Estimated by a model fitted to DFT

With ML-r2SCAN+rVV10, we obtain for rutile-structured GeO2(101) with a Pd(001) overlayer (remark: this method failed a lab check: a work of adhesion's change between two substrates) a W_sep of 1.56 J/m2.
Calculations on cubic NdSe(100) on top of hexagonal NbN(10-10) with ML-r2SCAN+rVV10 yield a W_sep of 2.09 J/m2.
With ML-r2SCAN+rVV10, we obtain for tetragonal Pb2ZrTiO6(110) [perovskite (100)] on top of cubic GaAs(100) a W_sep of 1.28 J/m2.
Calculations on cubic Ni(100) on top of tetragonal Cr5B3(112) with ML-r2SCAN+rVV10 yield a W_sep of 4.63 J/m2.
Calculations on cubic CuS2(100) on top of tetragonal Cu2ZnGeTe4(001) with ML-r2SCAN+rVV10 (remark: this method failed a lab check: work of separation) yield a W_sep of 0.67 J/m2.
With ML-r2SCAN+rVV10, we obtain for rhombohedral Ni3Se2(10-11) on top of hexagonal TaSi2(0001) a W_sep of 2.31 J/m2.
With ML-r2SCAN+rVV10, we obtain for I4/mmm Pt2Si(100) on Pnma YCuS2(100) (remark: this method failed a lab check: work of separation) a W_sep of 1.48 J/m2.
Calculations on tetragonal FePt(101) on top of hexagonal Zr5Al3C(10-11) with ML-r2SCAN+rVV10 yield a W_sep of 3.41 J/m2.
Calculations on I4/mmm La2O2Te(101) on R-3m CuRhO2(10-14) with ML-r2SCAN+rVV10 yield a W_sep of 1.6 J/m2.
With ML-r2SCAN+rVV10, we obtain for hexagonal NiAs(10-10) on top of cubic PbS(110) (remark: this method failed a lab check: work of separation) a W_sep of 0.66 J/m2.
Calculations on rhombohedral PdCoO2(01-15) on top of tetragonal MgF2(110) with ML-r2SCAN+rVV10 (remark: this method failed a lab check: work of separation) yield a W_sep of 0.66 J/m2.
Calculations on cubic NiMnSb(110) on top of cubic Ge(111) with ML-r2SCAN+rVV10 (remark: this method failed a lab check: work of separation) yield a W_sep of 1.78 J/m2.
Calculations on I4/mcm Zr2Si(211) on P41212 SiO2(100) with ML-r2SCAN+rVV10 (remark: this method failed a lab check: work of separation) yield a W_sep of 2.67 J/m2.
Calculations on Ibam SiSe2(010) on P42/mnm GeO2(101) with ML-r2SCAN+rVV10 yield a W_sep of 0.19 J/m2.
With ML-r2SCAN+rVV10, we obtain for orthorhombic V3B4(001) on top of cubic YNi2(111) a W_sep of 3.62 J/m2.
With ML-r2SCAN+rVV10, we obtain for hexagonal Re(0001) on top of hexagonal WSe2(0001) (remark: this method failed a lab check: work of separation) a W_sep of 1.07 J/m2.
With ML-r2SCAN+rVV10, we obtain for orthorhombic AuSn4(001) on top of hexagonal Hf(10-11) a W_sep of 2.73 J/m2.
With ML-r2SCAN+rVV10, we obtain for tetragonal TaNi2(001) on top of cubic ZrN(100) a W_sep of 4.15 J/m2.
Calculations on MgB-terminated MgB2(10−14) with a Fe(110) overlayer with ML-r2SCAN+rVV10 (remark: this method has passed no lab check, and failed one on pairs that react) yield a W_sep of 3.44 J/m2.
With ML-r2SCAN+rVV10, we obtain for cubic Ar(110) on top of orthorhombic BaZnF4(010) a W_sep of 0.12 J/m2.
With ML-r2SCAN+rVV10, we obtain for hexagonal YB2(10-10) on top of cubic LaPt2(111) a W_sep of 3.66 J/m2.
With ML-r2SCAN+rVV10, we obtain for hexagonal YB2(10-11) on top of tetragonal W5Si3(100) a W_sep of 2.74 J/m2.
Calculations on tetragonal VNi3(101) on top of orthorhombic TaIrTe4(001) with ML-r2SCAN+rVV10 yield a W_sep of 1.97 J/m2.
With ML-r2SCAN+rVV10, we obtain for cubic TiW(110) [bcc (110)] on top of cubic TiRe(100) a W_sep of 5.59 J/m2.
With ML-r2SCAN+rVV10, we obtain for monoclinic ZnWO4(010) on top of rhombohedral GaBO3(10-11) a W_sep of 0.9 J/m2.
Calculations on Cmcm YSi(001) on P63/mmc PtSn(10-10) with ML-r2SCAN+rVV10 yield a W_sep of 2.15 J/m2.
Calculations on tetragonal MoSi2(001) on top of hexagonal YB2(10-11) with ML-r2SCAN+rVV10 yield a W_sep of 2.73 J/m2.
Calculations on orthorhombic Cu3Sn(021) on top of hexagonal Hf3Al3C5(0001) with ML-r2SCAN+rVV10 yield a W_sep of 2.59 J/m2.
Calculations on Fd-3m ZrW2(110) on I-42d AgAlTe2(110) with ML-r2SCAN+rVV10 (remark: this method failed a lab check: work of separation) yield a W_sep of 2.38 J/m2.
Calculations on tetragonal Co2B(110) on top of orthorhombic RbO(011) with ML-r2SCAN+rVV10 (remark: this method failed a lab check: work of separation) yield a W_sep of 0.53 J/m2.
With ML-r2SCAN+rVV10, we obtain for tetragonal Mo5Ge3(100) on top of orthorhombic TiGe2(111) a W_sep of 2.6 J/m2.
Calculations on hexagonal Hf(10-10) on top of tetragonal ZrGeO4(001) with ML-r2SCAN+rVV10 (remark: this method failed a lab check: work of separation) yield a W_sep of 3.48 J/m2.